Estimates for ideal, clean interfaces

Crystal	Method	Remark	Result
Sr(001) on Y-ended YB2(0001) (aluminium diboride structure)	estimated r²SCAN+rVV10	this method has passed no lab check, and failed one on pairs that react	separation work 1.02 J m-2
nickel(111)/MoSi-terminated trimolybdenum silicide (001) (A15 structure)	estimated r²SCAN+rVV10	this method has passed no lab check, and failed one on pairs that react	separation work 4.62 J m-2
I4/mmm Ba2ZrS4(001) on P63mc ZnO(10-10)	estimated r²SCAN+rVV10	-	ideal work of separation (W<sub>sep</sub>) 1.46 J m-2
film of barium triselenide (100) (P-42<sub>1</sub>m) on lithium iodide (111) (Fm-3m)	estimated r²SCAN+rVV10	-	ideal work of separation (W<sub>sep</sub>) 0.55 J m-2